Machine-learning estimates, not calculations

Formula	Functional	Remark	Work of separation [J/m²]
tetragonal Ta2Se(001) on a monoclinic HgCdO2(100) substrate	surrogate r²SCAN+rVV10	this method failed a lab check: work of separation	0.62
cubic Rh(100) on a tetragonal CaWO4(001) substrate	surrogate r²SCAN+rVV10	this method failed a lab check: work of separation	1.08
cubic Cu15Si4(110) on a cubic CoGa(110) substrate	surrogate r²SCAN+rVV10	-	3.01
P63/mmc AuSn(10-11) on P63/mmc ScTe(10-10)	surrogate r²SCAN+rVV10	-	0.78
hexagonal TaSi2(0001) on a tetragonal InGaP2(100) [zincblende (110)] substrate	surrogate r²SCAN+rVV10	this method failed a lab check: work of separation	1.64
cubic AlSb(110) on an orthorhombic Sc2Se3(001) substrate	surrogate r²SCAN+rVV10	-	0.52
rhombohedral PtCoO2(11-20) on a monoclinic MoTe2(001) substrate	surrogate r²SCAN+rVV10	-	1.07
hexagonal Nb4AlC3(0001) on an orthorhombic AuSn4(001) substrate	surrogate r²SCAN+rVV10	-	3.02